Machine-learning estimates, not calculations

P21/m TaSe3(001) on P63/mmc Ru(0001) / ML-estimated r²SCAN+rVV10 / separation work: 2.04 J/m^2
cubic Mo3Ge(100)/orthorhombic MoP2(010) interface / ML-estimated r²SCAN+rVV10 / separation work: 3.06 J/m^2
rhombohedral Ti2O3(0001)/SiO2(101) [I-42d] interface / ML-estimated r²SCAN+rVV10 (remark: this method failed a lab check: work of separation) / separation work: 2.89 J/m^2
Sr-terminated cubic perovskite-structured SrMoO3(001)/Ni(111) interface / ML-estimated r²SCAN+rVV10 (remark: this method has passed no lab check, and failed one on pairs that react) / ideal work of separation (W_sep): 1.51 J/m^2
orthorhombic perovskite-structured YAlO3(010)/Tl(0001) interface / ML-estimated r²SCAN+rVV10 (remark: this method failed a lab check: a work of adhesion's change between two substrates) / ideal work of separation (W_sep): 1.11 J/m^2
cubic Fe(111)/bcc W(110) interface / ML-estimated r²SCAN+rVV10 / separation work: 4.74 J/m^2
hexagonal WC(10-11)/orthorhombic LaOS(110) interface / ML-estimated r²SCAN+rVV10 (remark: this method failed a lab check: work of separation) / separation work: 2.43 J/m^2
hcp Lu(0001)/cubic GaN(111)A interface / ML-estimated r²SCAN+rVV10 (remark: this method failed a lab check: work of separation) / separation work: 4.46 J/m^2
fcc Pd(111)/tetragonal Ni2B(101) interface / ML-estimated r²SCAN+rVV10 / separation work: 4.18 J/m^2
orthorhombic CaTi2O4(001)/orthorhombic ZrGe2(001) interface / ML-estimated r²SCAN+rVV10 / separation work: 1.34 J/m^2
hcp Er(10-11)/rhombohedral LaCuO2(01-12) interface / ML-estimated r²SCAN+rVV10 (remark: this method failed a lab check: work of separation) / separation work: 2.07 J/m^2
P42/mnm TaO2(101) on Fm-3m Co2FeAl(110) / ML-estimated r²SCAN+rVV10 / separation work: 2.51 J/m^2
cubic LaSb(100)/trigonal NiTe2(0001) interface / ML-estimated r²SCAN+rVV10 / separation work: 0.79 J/m^2
bcc Mo(100)/tetragonal Cr5B3(101) interface / ML-estimated r²SCAN+rVV10 / separation work: 5.84 J/m^2
rhombohedral LaCuO3(01-12)/cubic ZrIr3(100) interface / ML-estimated r²SCAN+rVV10 / separation work: 5.99 J/m^2
P-3m1 Ti2O(0001) on R3m RbIO3(11-20) / ML-estimated r²SCAN+rVV10 (remark: this method failed a lab check: work of separation) / separation work: 6.87 J/m^2
MAX-phase Ti2AlN(0001)/hexagonal Hf5Ge3(0001) interface / ML-estimated r²SCAN+rVV10 / separation work: 4.09 J/m^2
orthorhombic BaNb2O6(010)/rhombohedral NaNO3(10-14) interface / ML-estimated r²SCAN+rVV10 / separation work: 0.47 J/m^2
hexagonal Mg(0001)/4H SiC(0001)A interface / ML-estimated r²SCAN+rVV10 (remark: this method failed a lab check: work of separation) / separation work: 2.9 J/m^2
hexagonal Ru(10-11)/fcc Pd(111) interface / ML-estimated r²SCAN+rVV10 / separation work: 4.91 J/m^2
orthorhombic PtSi(100)/tetragonal MgSiAs2(100) interface / ML-estimated r²SCAN+rVV10 (remark: this method failed a lab check: work of separation) / separation work: 2.1 J/m^2
fcc Rh(111)/rhombohedral RhF3(01-12) interface / ML-estimated r²SCAN+rVV10 (remark: this method failed a lab check: work of separation) / separation work: 1.53 J/m^2
α-V3S(101)/tetragonal Hf2Ge(112) interface / ML-estimated r²SCAN+rVV10 / separation work: 3.23 J/m^2
F-43m GaAs(110) on P63mc CdBr2(0001) [4H polytype] / ML-estimated r²SCAN+rVV10 / separation work: 0.16 J/m^2
cubic LuPd(110)/hexagonal Pd2Si(10-10) interface / ML-estimated r²SCAN+rVV10 / separation work: 3.26 J/m^2
cubic MgAg(111)/hexagonal TaSi2(0001) interface / ML-estimated r²SCAN+rVV10 / separation work: 2.46 J/m^2
L12 NbIr3(100)/tetragonal KAgO(110) interface / ML-estimated r²SCAN+rVV10 (remark: this method failed a lab check: work of separation) / separation work: 1.16 J/m^2
grossite CaAl4O7(110)/ferroelectric orthorhombic HfO2(100) interface / ML-estimated r²SCAN+rVV10 / separation work: 2.43 J/m^2
tetragonal KAgO(110)/orthorhombic BaSiO3(001) interface / ML-estimated r²SCAN+rVV10 / separation work: 0.56 J/m^2
hexagonal NbAu2(11-20)/WC-type ZrTe(11-20) interface / ML-estimated r²SCAN+rVV10 / separation work: 2.23 J/m^2
cubic RuAl(111)/cubic Cs2PtCl6(111) interface / ML-estimated r²SCAN+rVV10 (remark: this method failed a lab check: work of separation) / separation work: 1.13 J/m^2
1T'-MoTe2(001)/FeB-type ZrGe(001) interface / ML-estimated r²SCAN+rVV10 / separation work: 0.84 J/m^2